# ML estimates for materials that may not exist (not simulated directly)

compound, theory, remark, density [g/cm³]
non-crystalline Te35Ge34As31, ML-r2SCAN+rVV10, a learned potential made the glass, 5.26
amorphous Y31As39Se30, ML-r2SCAN+rVV10, a learned potential made the glass, 5.19
non-crystalline B0.67Mg0.29Si0.04O0.07N0.87, ML-r2SCAN+rVV10, a learned potential made the glass, 2.49
a-Ni59Nb22Pd16Ti3, ML-DFT-r2SCAN, a learned potential made the glass, 9.34
non-crystalline B2O3-ZrO2-WO3 (molar ratio 27.4:36.9:35.7), ML-r2SCAN+rVV10, a learned potential made the glass, 4.40
amorphous Si66Al21Co13 oxide, ML-r2SCAN+rVV10, a learned potential made the glass, 2.56
non-crystalline Lu2O3-doped ZrO2 (4.7 mol% Lu2O3), ML-r2SCAN+rVV10, a learned potential made the glass, 5.85
non-crystalline HfO2-Lu2O3-ZrO2 (molar ratio 66.3:18.3:15.4), ML-r2SCAN+rVV10, a learned potential made the glass, 8.90
amorphous Ca78B15Fe7, ML-DFT-r2SCAN, a learned potential made the glass, 2.05
non-crystalline GeO2-Ga2O3-WO3 (molar ratio 60.3:28.2:11.5), ML-r2SCAN+rVV10, a learned potential made the glass, 4.59
non-crystalline Se62Ge21As17, ML-r2SCAN+rVV10, a learned potential made the glass, 4.22
amorphous S76Ti24 oxynitride with 40% N, ML-r2SCAN+rVV10, a learned potential made the glass, 3.30
amorphous Ti48Zr28Al24 oxide, ML-r2SCAN+rVV10, a learned potential made the glass, 4.27
non-crystalline Hf0.63Lu0.37O0.81N0.67, ML-r2SCAN+rVV10, a learned potential made the glass, 9.87
amorphous Mo64B36 oxynitride with 30% N, ML-r2SCAN+rVV10, a learned potential made the glass, 4.60
non-crystalline Te40S38Si22, ML-r2SCAN+rVV10, a learned potential made the glass, 3.59
amorphous Ge8Se44Te48, ML-r2SCAN+rVV10, a learned potential made the glass, 5.07
a-Sc62B19W19, ML-DFT-r2SCAN, a learned potential made the glass, 5.62
amorphous Co78B18Sc4, ML-DFT-r2SCAN, a learned potential made the glass, 8.05
amorphous Mo68Al32 oxynitride with 46% N, ML-r2SCAN+rVV10, a learned potential made the glass, 5.20
amorphous Hf46Al35Zr19 oxynitride with 50% N, ML-r2SCAN+rVV10, a learned potential made the glass, 7.17
amorphous S51As16Te33, ML-r2SCAN+rVV10, a learned potential made the glass, 3.98
non-crystalline SiO2-Bi2O3 (molar ratio 76.5:23.5), ML-r2SCAN+rVV10, a learned potential made the glass, 4.98
"non-crystalline Ga2O3-ZnO (29.1 mol% ZnO, balance Ga2O3)", ML-r2SCAN+rVV10, a learned potential made the glass, 5.24